# Output of a DFT surrogate for possibly hypothetical materials (not simulated directly)

At the ML-r2SCAN level, PtRh4Zn7 [P-1] shows a ρ_0λ along the best axis of 12.8 ×10⁻¹⁶ Ω m².

According to ML-r2SCAN, Ca3HfO5 [P63mc] has a maximum polar-mode LO frequency ω_LO of 708 cm-1.